1. cubic BaF$_{2}$(110)/tetragonal BAsO$_{4}$(100) stack: ML-r2SCAN+rVV10 with HSE06 band edges valence offset (film less substrate) 2.78 eV
2. tetragonal TlInTe$_{2}$(110)/trigonal La$_{2}$O$_{3}$(0001) stack: ML-r2SCAN+rVV10 with HSE06 band edges valence offset (film less substrate) 1.96 eV
3. tetragonal PtS(110)/cubic ZnGa$_{2}$O$_{4}$(111) stack: ML-r2SCAN+rVV10 with HSE06 band edges valence offset (film less substrate) 1.86 eV
4. rhombohedral Sb$_{2}$Te$_{3}$(0001)/cubic PbS(100) stack: ML-r2SCAN+rVV10 with HSE06 band edges valence offset (film less substrate) -0.26 eV
5. cubic KCl(110)/stannite Cu$_{2}$CdGeTe$_{4}$(001) stack, fit 2: ML-r2SCAN+rVV10 with HSE06 band edges valence offset (film less substrate) -3.37 eV
6. I4/mmm Ca4P2O(110) on F-43m GaN(110): ML-r2SCAN+rVV10 with HSE06 band edges valence offset (film less substrate) 1.69 eV
7. cubic Ge(111)/tetragonal SnO$_{2}$(100) stack, fit 2: ML-r2SCAN+rVV10 with HSE06 band edges valence offset (film less substrate) 3.25 eV
8. cubic NaF(100)/cubic CaTe(100) stack, fit 2: ML-r2SCAN+rVV10 with HSE06 band edges valence offset (film less substrate) -5.56 eV